Estimates, from a fitted model

For each compound: ML-estimated modulus of compression [GPa]; ML-estimated Debye temperature Θ_D [kelvin]; ML-estimated formation enthalpy [eV/atom]
Sr4V2Si4Ni2O19 = 97 478 -2.89
Hg2Sb2O7 (mercury pyroantimonate) = 159 352 -1.22
SiH4 (silane) = 3.52 221 0.03
cubic Ni23Ge6 (Fm-3m, No. 225) = 191 381 -0.24
Pt0.8Os0.2N2 = 269 440 0.33
In0.7416Bi0.1854Te = 29.3 155 -0.37
Rb2MgRe2N6 = 54 268 -0.41
La6N5 = 99 301 -1.51
Al2CO5 = 134 796 -2.75
monoclinic Sb5Rh6 (C2/c, No. 15) = 148 271 -0.51
Re2B = 402 439 -0.23
Ca3Co = 26.4 234 -0.02
Sn2Eu = 44.8 192 -0.66
Sr3GeC3O11 = 70 417 -2.44
Ti2.91Te0.09O5 = 183 619 -3.19
Fe2Ge0.5Si0.5O4 = 145 491 -1.96
LaIr4As12 = 144 326 -0.59
W2N (ditungsten nitride) = 382 405 -0.18
Ni3Ta2Se8 = 35.9 213 -0.64
SiAl3 = 79 433 -0.02
VCa3O6 = 88 474 -3.08
TaCoSe4 = 46.9 208 -0.65
Zn2W3O8 = 180 415 -1.95